About these data: all values are estimated by a machine-learned model of the named method and are neither calculated nor measured. Some random noise has been added.

Question: For a Fe_i-Sb_Si pair in zincblende SiGe (ordered alloy), what is the binding energy (positive if they attract) (between neutral defects) in estimated HSE06? Answer: about 0.3 eV.
The relaxed separation energy per unit area for Ba(110)/Sc$_{2}$O$_{3}$(110) with 6.6 atoms of O per square nanometre between film and substrate (remark: this method failed a lab check: a work of adhesion's change between two substrates), according to estimated r2SCAN+rVV10, is 1.0 J m⁻².
Modelling a complex of Sc-site Re and the O self-interstitial in cubic Sc2O3 with estimated HSE06, one finds that the association energy (neutral pair from neutral constituents, energy released on pairing) is 1.9 eV.
The predicted work of separation for the Ni(111)/ZrSiO$_{4}$(101) junction incorporating 3.4e14 F atoms per square centimetre (remark: this method failed a lab check: a work of adhesion's change between two substrates), using estimated r2SCAN+rVV10, is 1.1 J m⁻².
Question: For a single Mo interstitial sitting between the Ti (hcp) film and the Ge(001) surface (remark: an idealized interface), what is the segregation energy per atom (most stable interface position minus a position inside the semiconductor) in estimated r2SCAN? Answer: -3.3 eV.
As for the sodium-magnesium pair (Na_Ge–Mg_Si) in zinc-blende Si0.5Ge0.5 (#216, long-range-ordered alloy), the binding energy of the complex (energy cost of separating the pair) for neutral defects with estimated HSE06 comes out at 2.3 eV.
Property: total association energy (energy released when the vacancy and all dopants come together, all species neutral); system: the vacancy-centred BBi2V cluster in diamond-cubic Ge (Fd3̄m, no. 227); estimated HSE06 value: 3.5 eV.
When an interface between Cu$_{3}$Se$_{2}$ (relaxed from COD 9009856) and Si(001) containing interstitial Zr (remark: an idealized interface) is treated with estimated r2SCAN, the segregation energy (dopant energy at the best interface site minus that inside the semiconductor) is about -2.7 eV.
In the estimated HSE06 description of the complex formed by an interstitial Fe atom and a N-on-O substitution in bromellite (beryllia), the Eb (> 0 is attractive) for neutral defects is 6.39 eV.
Note on ZrGe$_{2}$ on SiGe(001) with interstitial Zn at the interface (remark: an idealized interface): segregation energy (negative when the best interface site is more stable than a site inside the semiconductor) with estimated r2SCAN is -1.92 eV.
We consider the Pt(001)/Li-terminated LiAlO$_{2}$(101) interface with an amount of O equivalent to 0.38 ML (remark: not checked against measurements), for which the estimated r2SCAN relaxed adhesion energy (work per area to split the interface, minimized over which surface keeps the impurity) is 0.7 J m⁻².
We report the estimated HSE06 total vacancy-dopant binding energy for the vacancy-centred Si3TeV cluster in diamond-cubic Ge (Fd-3m) (remark: all defects neutral) as 2.7 eV.
For the Li(110)/N-terminated Ta$_{2}$N(-12-11) boundary decorated with 2.0 atoms of Cl per square nanometre (remark: this method has passed no lab check, and failed one on pairs that react), the work of separation expected from estimated r2SCAN+rVV10 is 2.31 J m⁻².
The estimated r2SCAN+rVV10 functional places the relaxed work of adhesion for a layer of Pt(111) on a substrate of B-terminated TiB$_{2}$(0001) with 3.6 S atoms per square nanometre sandwiched between them (remark: this method has passed no lab check, and failed one on pairs that react) at 2.4 J m⁻².
The predicted binding energy E_b for neutral defects (positive if bound) for Cr on Ge's site next to Sn on Ge's site in zinc-blende SiGe (F-43m, an ordered alloy), using estimated HSE06, is -0.06 eV.
